Machine-learning estimates for real and hypothetical materials (not calculations).

compound & functional & n-SBH [eV] \\
\hline
MgAl2O4(001) (spinel structure) covered by CuPd(110) & ML-r2SCAN+rVV10 with HSE06 band edges & 3.58 \\